These calculated values have been blurred a little, so none is exact

| compound | symmetry | case | method | remark | result |
|---|---|---|---|---|---|
| monoclinic hafnium(IV) oxide | #14 | Ti-for-Hf substitution complexed with a Ba-for-Hf substitution (Ti_Hf–Ba_Hf) | approximate HSE06 | - | E(−2/−3) - E_VBM 4.43 eV |
| zinc blende gallium monoarsenide | - | Li in an interstitial position complexed with a Ga antisite on the As site (Li_i–Ga_As) | approximate HSE06 | - | E(+1/0) - E_VBM -0.1 eV |
| 4H-carborundum | - | Si-site vacancy complexed with a Ge-for-Si substitution (V_Si–Ge_Si) | approximate HSE06 | Ge_Si–v_Si(0) can rearrange into a lower defect; Ge_Si–v_Si can rearrange into a lower defect | E(0/−1) - E_VBM 0.79 eV |
| zinc blende cadmium(II) telluride | #216 | In-for-Cd substitution complexed with a Cl-for-Te substitution (In_Cd–Cl_Te) | approximate HSE06 | - | E(+2/0) - E_VBM 0.96 eV |
| alpha-aluminum(III) oxide | #167 | Si-for-Al substitution complexed with a Cl-for-O substitution (Si_Al–Cl_O) | approximate HSE06 | Cl_O–Si_Al(-2) has rearranged away from the named sites; the host may rearrange around Cl_O–Si_Al(-2) | E(−1/−2) - E_VBM 7.18 eV |
| rhombohedral lanthanum aluminium oxide | #167 | Al-site vacancy complexed with a Ca-for-La substitution (V_Al–Ca_La) | approximate HSE06 | the host may rearrange around Ca_La–v_Al(0) | E(0/−4) - E_VBM 1.62 eV |
| diamond cubic Si | Fd-3m | Bi on Si's site next to interstitial C | approximate HSE06 | the host may rearrange around Bi_Si–C_i(0) | E(+1/0) - E_VBM 0.8 eV |
| hexagonal germanium(IV) oxide | - | H in an interstitial position complexed with an Y-for-Ge substitution (H_i–Y_Ge) | approximate HSE06 | the host may rearrange around Y_Ge–H_i(-2); at or just beyond a band edge in HSE06 | E(0/−2) - E_VBM 5.65 eV |
| hexagonal gallium mononitride | - | Mn-for-Ga substitution complexed with an As-for-N substitution (Mn_Ga–As_N) | approximate HSE06 | - | E(0/−1) - E_VBM 2.07 eV |
| ordered Hf0.5Zr0.5O2 | #7 | Zr-site vacancy complexed with a Ta-for-Hf substitution (V_Zr–Ta_Hf), an ordered alloy | approximate HSE06 | some electrons of Ta_Hf–v_Zr(-7) may be the host's own; Ta_Hf–v_Zr(-7) may not be converged; Ta_Hf–v_Zr can rearrange into a lower defect | E(−4/−7) - E_VBM 5.6 eV |
| disilicon dinitride oxide (Si2N2O) | #36 | C-for-N substitution complexed with a C-for-N substitution (C_N–C_N) | approximate HSE06 | - | E(0/−1) - E_VBM 2.2 eV |
| hexagonal La2O3 | P-3m1 | Hf on La's site next to a vacancy of La | approximate HSE06 | - | E(−2/−3) - E_VBM 4.88 eV |
| 2H-aluminium nitride | - | Al-site vacancy complexed with a Sc-for-Al substitution (V_Al–Sc_Al) | approximate HSE06 | Sc_Al–v_Al can rearrange into a lower defect | E(0/−1) - E_VBM 1.63 eV |
| β-gallium sesquioxide | - | Li-for-Ga substitution complexed with a F-for-O substitution (Li_Ga–F_O) | approximate HSE06 | - | E(+1/0) - E_VBM 1.01 eV |
| beta-trisilicon tetranitride | #176 | Ti-for-Si substitution complexed with a Mg-for-Si substitution (Ti_Si–Mg_Si) | approximate HSE06 | some electrons of Mg_Si–Ti_Si(-3) may be the host's own | E(−2/−3) - E_VBM 4.77 eV |
| rutile tin(IV) oxide | - | Nb-for-Sn substitution complexed with a N-for-O substitution (Nb_Sn–N_O) | approximate HSE06 | - | E(+1/0) - E_VBM 1.15 eV |
| hafnium(IV) silicate (HfSiO4) | #141 | Y-for-Hf substitution complexed with an Y-for-Hf substitution (Y_Hf–Y_Hf) | approximate HSE06 | - | E(−1/−2) - E_VBM 0.23 eV |
| zircon-type ZrSiO4 | - | P-for-Si substitution complexed with a P-for-Si substitution (P_Si–P_Si) | approximate HSE06 | - | E(0/−2) - E_VBM 5.69 eV |
| α-quartz silicon(IV) oxide | - | O-site vacancy complexed with a Hf-for-Si substitution (V_O–Hf_Si) | approximate HSE06 | at or just beyond a band edge in HSE06 | E(−1/−2) - E_VBM 7.98 eV |
| cubic diindium trioxide | - | Zn-for-In substitution complexed with a N-for-O substitution (Zn_In–N_O) | approximate HSE06 | - | E(+4/+3) - E_VBM 0.87 eV |
| monoclinic zirconium(IV) oxide | #14 | C-for-O substitution complexed with an Al-for-Zr substitution (C_O–Al_Zr) | approximate HSE06 | - | E(+1/−3) - E_VBM 3.75 eV |
| calcium difluoride (CaF2) | #225 | Y-for-Ca substitution complexed with a La-for-Ca substitution (Y_Ca–La_Ca) | approximate HSE06 | the host may rearrange around La_Ca–Y_Ca(-1); the host may rearrange around La_Ca–Y_Ca(-2); at or just beyond a band edge in HSE06 | E(−1/−2) - E_VBM 9.58 eV |